These calculated values have been blurred a little, so none is exact

1. zinc-blende GaAs (F-43m), C on As's site next to Ga on As's site: approximate DFT-HSE06 Eb (Fermi energy at the valence band edge, energy cost of separating the pair) 0.18 eV
2. diamond-cubic Ge (Fd-3m), As on Ge's site next to Sb on Ge's site: approximate DFT-HSE06 Eb (neutral defects, energy cost of separating the pair) 0.05 eV
3. monoclinic HfO2 (P21/c), Y on Hf's site next to interstitial Cu: approximate DFT-HSE06 Eb (Fermi energy at mid-gap, energy cost of separating the pair) 0.29 eV
4. hexagonal tungsten diselenide (P63/mmc), diffusion of interstitial Ru, bulk 2H, neutral charge state, unpaired electrons: 2: approximate DFT-r2SCAN migration energy barrier Em parallel to the (0 0 1) plane 1.31 eV
5. m-zirconium oxide, Y_Zr–C_O pair: approximate DFT-HSE06 ε(0/2+) − Ev 3.42 eV
6. bixbyite indium sesquioxide (Ia-3), F_i–Zn_In pair: approximate DFT-HSE06 (remark: Zn_In–F_i(0) can rearrange into a lower defect; the host may rearrange around Zn_In–F_i(0); Zn_In–F_i can rearrange into a lower defect; F_i can rearrange into a lower defect) Eb (Zn_In^{0} + F_i^{0} ⇌ (Zn_In–F_i)^{0}, energy cost of separating the pair) 0.71 eV
7. zinc-blende CdTe (F-43m), Na on Cd's site next to a vacancy of Cd: approximate DFT-HSE06 Eb (Na_Cd^{1-} + V_Cd^{0} ⇌ (Na_Cd–V_Cd)^{1-}, energy cost of separating the pair) 1.18 eV
8. alpha-quartz silicon dioxide, Mg_Si–Ga_Si pair: approximate DFT-HSE06 acceptor ionization energy (1−/0) 2.89 eV
9. quartz-type germanium oxide, Si_Ge–Si_Ge pair: approximate DFT-HSE06 Eb (Fermi energy at the conduction band edge, energy cost of separating the pair) -0.1 eV
10. gallium(III) nitride, Cd_Ga–C_N pair: approximate DFT-HSE06 Ec − ε(2−/1−) 1.39 eV
11. 3C-silicon carbide, V_Si–Al_Si pair: approximate DFT-HSE06 (remark: Al_Si–v_Si(0) can rearrange into a lower defect; Al_Si–v_Si can rearrange into a lower defect; Al_Si(0) may not be converged; v_Si can rearrange into a lower defect) Eb (neutral defects, energy cost of separating the pair) 0.18 eV
12. alpha-Al2O3 (R-3c), C on O's site next to C on O's site: approximate DFT-HSE06 (remark: a level of C_O–C_O may be missing) Eb (neutral defects, energy cost of separating the pair) 3.59 eV